Machine-learning estimates, not calculations

According to surrogate HSE06 hybrid DFT, the Be_C–Mn_i pair in cubic diamond (C) (remark: shallow levels aren't counted) has a trap level Et − Ev (2+/+) of 0.28 eV.
According to ML-predicted HSE06 hybrid DFT, the P_O–H_i pair in ordered Hf0.5Zr0.5O2 (Pc) (alloy in an ordered configuration) has a binding energy of the complex for (P_O–H_i)^{8+} from P_O^{7+} + H_i^{+} (positive if bound) of -0.65 eV.